| Compound | Space group | Case | Method | Solution energy relative to the elemental solute [eV] |
|---|---|---|---|---|
| Nb | Im-3m | dilute Mn solute | ML-r²SCAN | 0.19 |